Properties predicted by machine learning for real and hypothetical materials (not simulated directly):

Task: estimate the ML-r²SCAN result for F in Ag at 600 K.
Answer: free energy of grain boundary segregation -0.61 eV